Estimates for ideal, clean interfaces

Im-3m Nb(111) on P-4m2 AlGaAs2(001) [zincblende (100)] / ML-r2SCAN+rVV10 (remark: this method failed a lab check: work of separation) / work of separation per unit area: 3.3 J m-2
P63/mmc Mo2GaC(0001) on P-3m1 PdTe2(0001) / ML-r2SCAN+rVV10 / work of separation per unit area: 2.8 J m-2
R-3m Bi2Te2S(0001) on P-31m InSiTe3(0001) / ML-r2SCAN+rVV10 / work of separation per unit area: 0.3 J m-2
I4/mcm Zr2Si(001) on P4/nmm AgLaOS(001) / ML-r2SCAN+rVV10 (remark: this method failed a lab check: work of separation) / work of separation per unit area: 2.5 J m-2
I4/mmm HfH2(101) on C2/m BiS2(110) / ML-r2SCAN+rVV10 (remark: this method failed a lab check: work of separation) / work of separation per unit area: 1.6 J m-2
TiRe(100)/LaPt₂(111) stack / ML-r2SCAN+rVV10 / work of separation per unit area: 3.7 J m-2
VH₂(110)/Zn₂SnO₄(001) [spinel (100)] stack / ML-r2SCAN+rVV10 (remark: this method failed a lab check: work of separation) / work of separation per unit area: 2.3 J m-2
Mo₅Si₃(110)/CuInO₂(011̄2) stack / ML-r2SCAN+rVV10 (remark: this method failed a lab check: work of separation) / work of separation per unit area: 1.8 J m-2
BaTe₃(001)/SrHfO₃(010) stack / ML-r2SCAN+rVV10 / work of separation per unit area: 0.4 J m-2
Cu₃Au(111)/wolframite-structured MgWO₄(010) interface / ML-r2SCAN+rVV10 (remark: this method failed a lab check: a work of adhesion's change between two substrates) / interface separation energy: 0.7 J m-2
LuMg(110)/HoHg(111) stack / ML-r2SCAN+rVV10 / work of separation per unit area: 2.2 J m-2
P42/mnm GeO2(101) on P42/mnm MgF2(101) / ML-r2SCAN+rVV10 / work of separation per unit area: 1.9 J m-2
LiAlGe(110)/AlO₂H(100) stack / ML-r2SCAN+rVV10 / work of separation per unit area: 0.8 J m-2
TaIr₃(100)/Cs(100) stack / ML-r2SCAN+rVV10 / work of separation per unit area: 1.6 J m-2
I41/amd MoB(001) on Pnma BaCu2Se2(001) / ML-r2SCAN+rVV10 (remark: this method failed a lab check: work of separation) / work of separation per unit area: 2.2 J m-2
TaB(111)/NdSb(100) stack / ML-r2SCAN+rVV10 / work of separation per unit area: 2.1 J m-2
P-3m1 Nd2O2Se(01-11) on F-43m LiZnP(110) / ML-r2SCAN+rVV10 / work of separation per unit area: 0.8 J m-2
Ag(111)/Sr-ended cubic perovskite-structured SrMoO₃(001) interface / ML-r2SCAN+rVV10 (remark: this method has passed no lab check, and failed one on pairs that react) / interface separation energy: 1.1 J m-2
FeB(001)/SrAl₄O₇(100) stack / ML-r2SCAN+rVV10 (remark: this method failed a lab check: work of separation) / work of separation per unit area: 0.8 J m-2
TiRe(110)/RbPrSe₂(101̄4) stack / ML-r2SCAN+rVV10 (remark: this method failed a lab check: work of separation) / work of separation per unit area: 1.6 J m-2
Y(0001) on NaCl(001) (rock salt structure) / ML-r2SCAN+rVV10 (remark: this method failed a lab check: a work of adhesion's change between two substrates) / interface separation energy: 0.4 J m-2
Fm-3m ScSe(100) on P63/mmc V2AlC(0001) / ML-r2SCAN+rVV10 / work of separation per unit area: 2.5 J m-2
LaPb₃(110)/W₅Si₃(110) stack / ML-r2SCAN+rVV10 / work of separation per unit area: 2.4 J m-2
TmAu(110)/HoMg(110) stack / ML-r2SCAN+rVV10 / work of separation per unit area: 2 J m-2
BaAg₂(011)/ZrTe₅(010) stack / ML-r2SCAN+rVV10 / work of separation per unit area: 1 J m-2
Os(0001)/hexagonal CdS(112̄0) stack / ML-r2SCAN+rVV10 (remark: this method failed a lab check: work of separation) / work of separation per unit area: 1.8 J m-2
AgMg(110)/B-ended rhombohedral MoB2-structured MoB₂(0001) interface / ML-r2SCAN+rVV10 (remark: this method has passed no lab check, and failed one on pairs that react) / interface separation energy: 2.5 J m-2
I4/mcm Ir3Si(101) on P42/mnm IrO2(101) / ML-r2SCAN+rVV10 / work of separation per unit area: 3.4 J m-2
CrO₂(101)/ZrNi₃(0001) stack / ML-r2SCAN+rVV10 / work of separation per unit area: 3.1 J m-2
V₂AlC(0001)/tetragonal GeO₂(101) stack / ML-r2SCAN+rVV10 (remark: this method failed a lab check: work of separation) / work of separation per unit area: 4.6 J m-2
Na(110) on Si-ended V3Si(111) (A15 structure) / ML-r2SCAN+rVV10 (remark: this method has passed no lab check, and failed one on pairs that react) / interface separation energy: 1.3 J m-2
Fm-3m CaSe(100) on Fm-3m PbF2(111) / ML-r2SCAN+rVV10 / work of separation per unit area: 0.7 J m-2